Estimates, from a fitted model

ML-estimated bulk modulus K [GPa]
Al$_{6}$Ba$_{5}$O$_{14}$ is 91
Mg$_{2}$N$_{2}$O$_{7}$ is 47.7
Co$_{3}$Ge is 192
Ir$_{2}$Co$_{2}$O$_{7}$ is 229
Ga$_{0.25}$Cd$_{0.75}$ is 54
HfS0.6O2.4 is 123
NdGdO3 is 141
Te$_{4}$Ir$_{2}$O is 93
CoCsSi$_{2}$O$_{6}$ is 61
Fe$_{2}$GeH$_{2}$Pb$_{3}$O$_{9}$ is 69
MnSbTe$_{3}$ is 28.5
GaLaNd is 47.4
Mn$_{3}$V$_{2}$C$_{3}$ is 232
Cs$_{1.5}$Rb$_{0.5}$NaPO$_{4}$ is 39.5
Nb$_{14}$P$_{9}$ is 208
BaSe$_{4}$W is 25.8